Rough figures, taken from calculations and perturbed at random

Formula, Space group, System, Functional, Remark, Result
diamond cubic Si, Fd-3m, In on Si's site next to interstitial F, approximate HSE06 hybrid DFT, -, "E_b (Fermi energy at the valence band edge, energy cost of separating the pair) 1.01 eV"
ferroelectric orthorhombic HfO₂, -, Ta_Hf–C_O, approximate HSE06 hybrid DFT, some electrons of C_O–Ta_Hf(-7) may be the host's own; C_O–Ta_Hf(-7) may not be converged; some electrons of Ta_Hf(-5) may be the host's own; Ta_Hf(-5) may not be converged, "E_b (C_O′′ + Ta_Hf′′′′′ ⇌ (C_O–Ta_Hf)′′′′′′′, energy cost of separating the pair) -0.89 eV"